Surrogate-model predictions

- C (Fd-3m), interstitial H next to interstitial Ni: surrogate HSE06 hybrid DFT binding energy for (H_i-Ni_i)[-] from H_i[-] + Ni_i[0] (positive if bound) 1.31 eV
- carborundum (SiC) (#216), Ti diffusing interstitially, 3C, 1+ charge state: ML-HSE06 hybrid DFT migration barrier 2.55 eV
- alpha-quartz SiO2 (P3221), Zn on Si's site next to a vacancy of Si: ML-HSE06 hybrid DFT (remark: shallow levels aren't counted) (-/2-) level relative to the valence band maximum 3.35 eV
- ordered Si0.5Ge0.5 (#216), La diffusing interstitially, ordered zinc-blende, 1+ charge state: ML-r2SCAN meta-GGA migration barrier 1.61 eV
- wurtzite aluminium nitride, (Hf_Al + Nb_Al) complex: ML-HSE06 hybrid DFT (remark: shallow levels aren't counted) (0/-) level's depth below the conduction band minimum 0.69 eV
- diamond cubic elemental silicon, (Cd_Si + Ge_Si) complex: estimated HSE06 hybrid DFT binding energy for Fermi level in the middle of the gap (positive if bound) 0.12 eV
- hafnium(IV) oxide (HfO2) (#14), Vac_Hf-mediated In_Hf diffusion, monoclinic, 5- charge state: ML-predicted r2SCAN meta-GGA migration barrier 2.35 eV
- wurtzite GaN (P63mc), B on Ga's site next to Nb on Ga's site: estimated HSE06 hybrid DFT binding energy for (B_Ga-Nb_Ga)[+] from B_Ga[0] + Nb_Ga[+] (positive if bound) 0.25 eV
- HfZrO4 (Pc), La on Hf's site next to Na on Hf's site, an ordered alloy: ML-predicted HSE06 hybrid DFT binding energy for (La_Hf-Na_Hf)[-] from La_Hf[-] + Na_Hf[0] (positive if bound) 0.52 eV
- bixbyite diindium trioxide, (Be_In + Vac_In) complex: estimated HSE06 hybrid DFT binding energy for (Be_In-Vac_In)[0] from Be_In[0] + Vac_In[0] (positive if bound) 1.2 eV
- tin(II) oxide (SnO) (#129), Mg diffusing interstitially, tetragonal, 2+ charge state: ML-r2SCAN meta-GGA migration barrier 0.68 eV
- lithium metatantalate (LiTaO3) (#161), Vac_O-mediated Se_O diffusion, rhombohedral, neutral charge state: ML-r2SCAN meta-GGA migration barrier 3.46 eV
- CdTe (F-43m), Ca migration by the vacancy mechanism, zinc-blende, on Cd's site, paired with a vacancy of Cd, charge -2: ML-estimated r2SCAN meta-GGA migration barrier 1.28 eV
- 2H-WS2 (P63/mmc), Se on S's site next to Ta on W's site: ML-predicted HSE06 hybrid DFT binding energy for (Se_S-Ta_W)[-] from Se_S[0] + Ta_W[-] (positive if bound) -0.06 eV
- monoclinic gallium sesquioxide, (P_O + Y_Ga) complex: surrogate HSE06 hybrid DFT (remark: shallow levels aren't counted) (0/-) level relative to the valence band maximum 2.75 eV
- 2H-MoS2 (P63/mmc), Li on Mo's site next to N on S's site: surrogate HSE06 hybrid DFT (remark: shallow levels aren't counted) (-/2-) level relative to the valence band maximum 0.76 eV
- alpha-Al2O3 (R-3c), Sr on Al's site next to a vacancy of O: ML-predicted HSE06 hybrid DFT binding energy for (Sr_Al-Vac_O)[2-] from Sr_Al[-] + Vac_O[-] (positive if bound) 1.12 eV
- gallium(III) antimonide (GaSb) (#216), La diffusing interstitially, zinc-blende, 1+ charge state: estimated HSE06 hybrid DFT migration barrier 1.35 eV
- monoclinic zirconium(IV) oxide (#14), (Re_Zr + Ta_Zr) complex: ML-HSE06 hybrid DFT (remark: shallow levels aren't counted) (3+/2+) level relative to the valence band maximum 2.61 eV
- beta-trisilicon tetranitride (#176), (Cr_i + O_i) complex: ML-HSE06 hybrid DFT binding energy for (Cr_i-O_i)[+] from Cr_i[+] + O_i[0] (positive if bound) 1.8 eV
- titanium(IV) oxide (TiO2) (#136), Bi diffusing interstitially, rutile, 5+ charge state: ML-predicted r2SCAN meta-GGA migration barrier 1.76 eV
- CuAu-I ordered InGaAs2 (P-4m2), Hf on Ga's site next to Sr on Ga's site, an ordered alloy: ML-predicted HSE06 hybrid DFT binding energy for Fermi level in the middle of the gap (positive if bound) 0.27 eV
- zinc monoxide (ZnO) (#186), Vac_O-mediated Br_O diffusion, wurtzite, 3+ charge state: ML-estimated r2SCAN meta-GGA migration barrier 1.73 eV